# Approximate values from a learned model for possibly hypothetical materials (not first-principles results)

ML-r²SCAN+rVV10 with HSE06 band edges predicts that P-421m BaS3(101) on P-43m Cu3TaTe4(100) has a conduction band discontinuity ΔE_c (positive if higher in the film) of 0.30 eV. ML-r²SCAN+rVV10 gives C2H6BaN4O5 (No. 14) an energy difference between the first and second conduction bands of 0.00 eV. ML-r²SCAN shifted to the HSE06 gap predicts that In3LaS6 (No. 11) has a photon energy hν at the 10 per micron onset of direct absorption of 3.07 eV. ML-DFT (r2SCAN) predicts that SrHfP7Pd (P4/mnc) has an ε_2 at 2 eV excluding the intraband (Drude) term of 12.3.